{"compound": "P63mc InN(11-20) on P-4m2 InGaSb2(001) [zincblende (100)]", "method": "ML-r2SCAN+rVV10 with HSE06 band edges", "valence band offset E_v(InN) − E_v(InGaSb2) [eV]": -1.36}
{"compound": "I41/amd HfSiO4(100) on R-3m BaGeF6(11-20)", "method": "ML-r2SCAN+rVV10 with HSE06 band edges", "valence band offset E_v(HfSiO4) − E_v(BaGeF6) [eV]": 2.14}
{"compound": "InTaO4(010)/Ca4P2O(001) heterojunction", "method": "ML-r2SCAN+rVV10 with HSE06 band edges", "valence band offset E_v(InTaO4) − E_v(Ca4P2O) [eV]": -3.08}
{"compound": "Pbca PdSe2(001) on P42/mnm MnO2(101)", "method": "ML-r2SCAN+rVV10 with HSE06 band edges", "valence band offset E_v(PdSe2) − E_v(MnO2) [eV]": 1.18}
{"compound": "SrTe(100)/YPO4(100) heterojunction", "method": "ML-r2SCAN+rVV10 with HSE06 band edges", "valence band offset E_v(SrTe) − E_v(YPO4) [eV]": 3.91}
{"compound": "Si(100)/Si(100) heterojunction, coincidence cell 2", "method": "ML-r2SCAN+rVV10 with HSE06 band edges", "valence band offset E_v(film) − E_v(substrate) [eV]": 0.02}
{"compound": "Ca4As2O(001)/KLuS2(10-11) heterojunction", "method": "ML-r2SCAN+rVV10 with HSE06 band edges", "valence band offset E_v(Ca4As2O) − E_v(KLuS2) [eV]": 2.15}
{"compound": "CaCl2(100)/Si(110) heterojunction, coincidence cell 3", "method": "ML-r2SCAN+rVV10 with HSE06 band edges", "valence band offset E_v(CaCl2) − E_v(Si) [eV]": -3.67}
{"compound": "InS(100)/MoSe2(0001) heterojunction", "method": "ML-r2SCAN+rVV10 with HSE06 band edges", "valence band offset E_v(InS) − E_v(MoSe2) [eV]": -1.74}
{"compound": "P63mc MgTe(11-20) on P4/nmm SnO(001)", "method": "ML-r2SCAN+rVV10 with HSE06 band edges", "valence band offset E_v(MgTe) − E_v(SnO) [eV]": -1.16}
{"compound": "Fm-3m SrS(100) on I-42d CuGaSe2(101)", "method": "ML-r2SCAN+rVV10 with HSE06 band edges", "valence band offset E_v(SrS) − E_v(CuGaSe2) [eV]": -0.82}
{"compound": "SrZn2P2(0001)/BeO(10-10) heterojunction", "method": "ML-r2SCAN+rVV10 with HSE06 band edges", "valence band offset E_v(SrZn2P2) − E_v(BeO) [eV]": 4.12}
{"compound": "SrS(100)/Fe2O3(0001) heterojunction", "method": "ML-r2SCAN+rVV10 with HSE06 band edges", "valence band offset E_v(SrS) − E_v(Fe2O3) [eV]": 0.98}
{"compound": "MgS(100)/InAs(110) heterojunction, coincidence cell 2", "method": "ML-r2SCAN+rVV10 with HSE06 band edges", "valence band offset E_v(MgS) − E_v(InAs) [eV]": -1.12}
{"compound": "MgB4(100)/TiO2(110) (P42/mnm) heterojunction, coincidence cell 3", "method": "ML-r2SCAN+rVV10 with HSE06 band edges", "valence band offset E_v(MgB4) − E_v(TiO2) [eV]": 3.62}
{"compound": "CuGaO2(01-12)/K2HgO2(001) heterojunction, coincidence cell 2", "method": "ML-r2SCAN+rVV10 with HSE06 band edges", "valence band offset E_v(CuGaO2) − E_v(K2HgO2) [eV]": -0.25}
{"compound": "F-43m GaP(100) on Ima2 Sr2In2O5(100)", "method": "ML-r2SCAN+rVV10 with HSE06 band edges", "valence band offset E_v(GaP) − E_v(Sr2In2O5) [eV]": 0.59}
{"compound": "Fm-3m CsF(100) on Pnnm InS(010)", "method": "ML-r2SCAN+rVV10 with HSE06 band edges", "valence band offset E_v(CsF) − E_v(InS) [eV]": -0.67}
{"compound": "GeAsSe(001)/Sr3Sn2O7(100) heterojunction", "method": "ML-r2SCAN+rVV10 with HSE06 band edges", "valence band offset E_v(GeAsSe) − E_v(Sr3Sn2O7) [eV]": -0.13}
{"compound": "R-3m CuAlO2(01-12) on C2/m As2Te3(001)", "method": "ML-r2SCAN+rVV10 with HSE06 band edges", "valence band offset E_v(CuAlO2) − E_v(As2Te3) [eV]": -0.91}
{"compound": "WO3(001)/ferroelectric orthorhombic HfO2(100) heterojunction", "method": "ML-r2SCAN+rVV10 with HSE06 band edges", "valence band offset E_v(WO3) − E_v(HfO2) [eV]": -0.75}
{"compound": "cubic ZnS(110)/CaS(100) heterojunction", "method": "ML-r2SCAN+rVV10 with HSE06 band edges", "valence band offset E_v(ZnS) − E_v(CaS) [eV]": 0.00}
{"compound": "Fm-3m Li2S(111) on Fm-3m K2O(110)", "method": "ML-r2SCAN+rVV10 with HSE06 band edges", "valence band offset E_v(Li2S) − E_v(K2O) [eV]": -0.73}
{"compound": "AlSb(111)B/CsBr(110) heterojunction", "method": "ML-r2SCAN+rVV10 with HSE06 band edges", "valence band offset E_v(AlSb) − E_v(CsBr) [eV]": 2.73}
{"compound": "P21/m Bi2In4S9(001) on I41/amd HfSiO4(110)", "method": "ML-r2SCAN+rVV10 with HSE06 band edges", "valence band offset E_v(Bi2In4S9) − E_v(HfSiO4) [eV]": 3.01}
{"compound": "LiF(100)/AgTcO4(001) heterojunction", "method": "ML-r2SCAN+rVV10 with HSE06 band edges", "valence band offset E_v(LiF) − E_v(AgTcO4) [eV]": -1.87}
{"compound": "GdTaO4(010)/CaHBr(001) heterojunction", "method": "ML-r2SCAN+rVV10 with HSE06 band edges", "remark": "4f levels left out", "valence band offset E_v(GdTaO4) − E_v(CaHBr) [eV]": -1.15}
{"compound": "LaSeF(10-10)/CdTe(110) heterojunction", "method": "ML-r2SCAN+rVV10 with HSE06 band edges", "valence band offset E_v(LaSeF) − E_v(CdTe) [eV]": -0.66}
{"compound": "Bi2O2Se(101)/orthorhombic perovskite BaTiO3(010) heterojunction", "method": "ML-r2SCAN+rVV10 with HSE06 band edges", "valence band offset E_v(Bi2O2Se) − E_v(BaTiO3) [eV]": 1.87}
{"compound": "SrCuAs(10-10)/SnO(001) heterojunction", "method": "ML-r2SCAN+rVV10 with HSE06 band edges", "valence band offset E_v(SrCuAs) − E_v(SnO) [eV]": 0.56}
{"compound": "Na2S(111)/TbPO4(100) heterojunction", "method": "ML-r2SCAN+rVV10 with HSE06 band edges", "remark": "4f levels left out", "valence band offset E_v(Na2S) − E_v(TbPO4) [eV]": 2.84}
{"compound": "KErTe2(10-14)/InSb(100) heterojunction, coincidence cell 2", "method": "ML-r2SCAN+rVV10 with HSE06 band edges", "remark": "4f levels left out", "valence band offset E_v(KErTe2) − E_v(InSb) [eV]": -0.89}